Values estimated by a neural network for materials that may not exist.

We ran ML-r2SCAN+rVV10 on cubic Ag(100) covered by cubic TiC(100) (remark: this method failed a lab check) and found that its work of separation is 1.71 J/m².

When tetragonal InBi(001) covered by hexagonal NbGe2(10-10) is calculated with ML-r2SCAN+rVV10 (remark: this method failed a lab check), the work of separation is 1.27 J/m².

We ran ML-r2SCAN+rVV10 on tetragonal Cu2CdSnTe4(103) covered by hexagonal Ti(10-10) (remark: this method failed a lab check) and found that its work of separation is 2.86 J/m².

When hexagonal SrAg5(10-10) covered by orthorhombic HfSi2(021) is calculated with ML-r2SCAN+rVV10 (remark: this method failed a lab check), the work of separation is 1.98 J/m².

When cubic FeNi3(100) covered by tetragonal TaAs(001) is calculated with ML-r2SCAN+rVV10 (remark: this method failed a lab check), the work of separation is 5.07 J/m².

We ran ML-r2SCAN+rVV10 on TaN(10-11) [P-62m] covered by hexagonal WSe2(0001) (remark: this method failed a lab check) and found that its work of separation is 0.73 J/m².

When P4/nmm ZrSiS(001) on R-3m SrZrN2(10-14) is calculated with ML-r2SCAN+rVV10 (remark: this method failed a lab check), the work of separation is 0.65 J/m².

We ran ML-r2SCAN+rVV10 on cubic ZnS(110) covered by rhombohedral Sb2Te2Se(0001) (remark: this method failed a lab check) and found that its work of separation is 0.26 J/m².

When tetragonal NdSF(001) covered by hexagonal Ti2InN(10-10) is calculated with ML-r2SCAN+rVV10 (remark: this method failed a lab check), the work of separation is 0.76 J/m².

We ran ML-r2SCAN+rVV10 on F-43m AlP(110) on P-4m2 Ga2AsP(100) [zincblende (110)] (remark: this method failed a lab check) and found that its work of separation is 2.19 J/m².

We ran ML-r2SCAN+rVV10 on hexagonal WSe2(0001) covered by hexagonal Hf(0001) (remark: this method failed a lab check) and found that its work of separation is 1.45 J/m².

When hexagonal La10Si8O3(10-10) covered by monoclinic Ta2Se3(10-1) is calculated with ML-r2SCAN+rVV10 (remark: this method failed a lab check), the work of separation is 1.21 J/m².

When orthorhombic WP2(010) covered by orthorhombic Nb5B6(010) is calculated with ML-r2SCAN+rVV10 (remark: this method failed a lab check), the work of separation is 3.66 J/m².

We ran ML-r2SCAN+rVV10 on orthorhombic Sc2S3(001) covered by cubic V(110) (remark: this method failed a lab check) and found that its work of separation is 2.24 J/m².

We ran ML-r2SCAN+rVV10 on orthorhombic Sc2Te3(001) covered by orthorhombic Si2CN4(100) (remark: this method failed a lab check) and found that its work of separation is 0.78 J/m².

We ran ML-r2SCAN+rVV10 on tetragonal CuBS2(101) covered by tetragonal SrGa4(101) (remark: this method failed a lab check) and found that its work of separation is 1.51 J/m².

We ran ML-r2SCAN+rVV10 on I4/mmm Ba2PbO4(001) on F-43m BAs(110), fit 2 (remark: this method failed a lab check) and found that its work of separation is 0.59 J/m².

We ran ML-r2SCAN+rVV10 on Pm-3m TmAu(110) on P-1 In4Sn3O12(100), fit 2 (remark: this method failed a lab check) and found that its work of separation is 3.40 J/m².

We ran ML-r2SCAN+rVV10 on P63/mmc BN(0001) on P-3m1 BaMg2P2(0001) (remark: this method failed a lab check) and found that its work of separation is 0.38 J/m².

We ran ML-r2SCAN+rVV10 on Fm-3m KBr(110) on P3121 AlPO4(10-10) (remark: this method failed a lab check) and found that its work of separation is 0.51 J/m².

We ran ML-r2SCAN+rVV10 on monoclinic GdNbO4(010) covered by tetragonal ZnP2(001) (remark: this method failed a lab check) and found that its work of separation is 0.63 J/m².

When orthorhombic RuB2(110) covered by cubic Co2FeSi(110) is calculated with ML-r2SCAN+rVV10 (remark: this method failed a lab check), the work of separation is 4.06 J/m².

We ran ML-r2SCAN+rVV10 on tetragonal FePt(001) covered by rhombohedral PrAlO3(11-20) (remark: this method failed a lab check) and found that its work of separation is 2.15 J/m².

We ran ML-r2SCAN+rVV10 on orthorhombic Cu2GeTe3(010) covered by cubic BN(110) (remark: this method failed a lab check) and found that its work of separation is 0.24 J/m².

When rhombohedral RbHoSe2(10-14) covered by cubic RbI(100) is calculated with ML-r2SCAN+rVV10 (remark: this method failed a lab check), the work of separation is 0.34 J/m².

When hexagonal TaB2(10-12) covered by tetragonal MnGa(001) is calculated with ML-r2SCAN+rVV10 (remark: this method failed a lab check), the work of separation is 3.99 J/m².

We ran ML-r2SCAN+rVV10 on rhombohedral BaTiO3(11-20) covered by cubic Pd(110) (remark: this method failed a lab check) and found that its work of separation is 1.41 J/m².

We ran ML-r2SCAN+rVV10 on orthorhombic HfGe2(010) covered by tetragonal Tb2O2Te(101), lattice match 3 (remark: this method failed a lab check) and found that its work of separation is 1.34 J/m².

When orthorhombic Sb2S3(100) covered by cubic Pd(111) is calculated with ML-r2SCAN+rVV10 (remark: this method failed a lab check), the work of separation is 1.74 J/m².

We ran ML-r2SCAN+rVV10 on hexagonal BN(0001) covered by rhombohedral ScAlCO(01-12) (remark: this method failed a lab check) and found that its work of separation is 0.33 J/m².

We ran ML-r2SCAN+rVV10 on orthorhombic Ag2SeO4(111) covered by hexagonal Ru(0001) (remark: this method failed a lab check) and found that its work of separation is 2.06 J/m².

We ran ML-r2SCAN+rVV10 on trigonal SiO2(01-11) covered by rhombohedral NaErS2(10-14) (remark: this method failed a lab check) and found that its work of separation is 1.18 J/m².